Rough figures, taken from calculations and perturbed at random.

According to approximate r2SCAN, the trap level E_t − E_v (+1/0) for a Sc–Ge defect pair (Sc_Si–Ge_Si) in 4H-silicon carbide (remark: at or just beyond a band edge in HSE06) equals about -0.45 eV.
The approximate r2SCAN trap level E_t − E_v (+4/+2) for an oxygen divacancy (Vac_O–Vac_O) in hafnon (hafnium orthosilicate) is about 2.2 eV.
The trap level E_t − E_v (-2/-3) that approximate HSE06 assigns to a H–vacancy defect pair (H_i–Vac_Sn) in tetragonal rutile stannic oxide (remark: v_Sn–H_i can rearrange into a lower defect) is 2.5 eV.
Question: For a Si–Al defect pair (Si_B–Al_B) in h-boron nitride, what is the trap level E_t − E_v (0/-1) in approximate HSE06? Answer: about 3.2 eV.
Our approximate r2SCAN estimate of the trap level E_t − E_v (-2/-4) for a La–Ga defect pair (La_Zr–Ga_Hf) in monoclinic ordered Hf0.5Zr0.5O2 (Pc, chemically ordered alloy) (remark: some electrons of Ga_Hf–La_Zr(-4) may be the host's own; the host may rearrange around Ga_Hf–La_Zr(-4)) is about 4.8 eV.
Property: trap level E_t − E_v (0/-2); system: S on O's site next to Sr on Hf's site in monoclinic HfO2 (P21/c); approximate HSE06 value: about 1.75 eV.
With approximate HSE06, the trap level E_t − E_v (+2/0) for Al on Zr's site next to N on O's site in monoclinic ZrO2 (P21/c) (remark: the host may rearrange around Al_Zr–N_O(0)) is about 2.5 eV.
Checked the approximate r2SCAN trap level E_t − E_v (0/-2) for an oxygen divacancy (Vac_O–Vac_O) in monoclinic ordered Hf0.5Zr0.5O2 (Pc, chemically ordered alloy) and got about 4.2 eV.
Density functional theory with approximate HSE06 puts the trap level E_t − E_v (+2/-2) for a Ti–C defect pair (Ti_Zr–C_O) in monoclinic zirconium dioxide (P21/c) at about 3.09 eV.
